Estimates, from a fitted model

For each compound: ML-estimated lattice constant a [nm]; ML-estimated indentation hardness [HV]
Bi2Zn2Ca (P-3m1, trigonal) | 0.456 160
YNdO4 (I4_1/amd, tetragonal) | 0.619 714
Al18Ti3Gd2 (Fd-3m, cubic) | 1.09 480
Rh16HfS15 (Pm-3m, cubic) | 0.79 678
Ni0.68Rh1.32P (P-62m, hexagonal) | 0.72 590
Fe2NaSe2 (I4/mmm, tetragonal) | 0.390 190
Cr3Pr (R-3m, rhombohedral) | 0.604 490
CrAs0.5P0.5 (P6_3/mmc, hexagonal) | 0.349 800
AgZnSb (P6_3/mmc, hexagonal) | 0.495 190
Pm-3n Ba8Cu5.23Si6.43Ge30.312Ru3.368Sn0.48 | 0.97 558
ScHo (Pm-3m, cubic) | 0.345 65
CsCrCuS4 (Fd-3m, cubic) | 1.05 210
GaTeS (P-3m1, trigonal) | 0.580 180
RuEr10Si3 (P6_3/mmc, hexagonal) | 0.93 370
NdAl0.9Si1.1 (I4_1/amd, tetragonal) | 0.424 460
P4/nmm GaCoPd | 0.364 460